Approximate values: calculated results with some random noise added.

Entry for interfacial N-site As in the In$_{0.25}$Ga$_{0.75}$N/GaN(0001) heterostructure (2.85×10¹⁴/cm²): approximate HSE segregation energy E$_{seg}$ from the GaN interior = -0.47 eV.
The approximate r²SCAN prediction for the work of separation W$_{sep}$ without relaxation of AuSc deposited on a-HfSiO$_4$ (remark: a learned potential made the glass) is about 1.97 J/m2.
Result for $\mathrm{Sn_{i}}$ diffusion in orthorhombic YF$_3$ (charge state +4), approximate HSE level, migration barrier along [0 1 0]: about 1.56 eV.
Estimated valence band offset ΔE$_v$ (positive if lower in the substrate) for Cmc21 SrBi2Ta2O9(100) on Fm-3m LiF(100) (approximate r2SCAN+rVV10 with HSE06 band edges): 1.78 eV.
